Machine-learning estimates, not calculations

Q: What does surrogate HSE06 give for Sr on Hf's site next to interstitial K in monoclinic HfO2 in P21/c?
A: The binding energy (positive if they attract) (Sr_Hf(+1) + K_i(+1) → Sr_Hf–K_i(+2)) is 0.15 eV.

Task: estimate the ML-predicted HSE06 result for Ge on C's site next to Ge on Si's site in 3C-SiC in F-43m.
Answer: binding energy (positive if they attract) (Fermi level at mid-gap) -0.13 eV